Surrogate-model predictions

formula, method, remark, work of separation [J m-2]
tetragonal Ta2Ni(110)/cubic FeNi3(111), ML-r2SCAN+rVV10, -, 5.3
Zr(0001) on Na2O(111) (antifluorite structure), ML-r2SCAN+rVV10, this method failed a lab check: a work of adhesion's change between two substrates, 0.7
C2/m Hf2Te(001) on I-42d AgAlTe2(110), ML-r2SCAN+rVV10, this method failed a lab check: work of separation, 0.6
P42/mnm MoO2(101) on P-3m1 ZrS2(0001), ML-r2SCAN+rVV10, this method failed a lab check: work of separation, 0.6
rhombohedral KErS2(10-14)/rhombohedral RbSmS2(10-14), ML-r2SCAN+rVV10, -, 1
P63/mmc TaS2(0001) on Pmmn RuB2(001), ML-r2SCAN+rVV10, -, 2
Fm-3m TbN(100) on P2/c MgWO4(110), ML-r2SCAN+rVV10, -, 1.3
hexagonal PtSb(10-10)/hexagonal Zr(0001), ML-r2SCAN+rVV10, -, 3.2